Estimated by a model fitted to DFT

Q: What does ML-estimated HSE06 give for Sr migration by the vacancy mechanism in SiC (F-43m) (3C, on Si's site, paired with a vacancy of Si, charge -2)?
A: The migration barrier is 4.48 eV.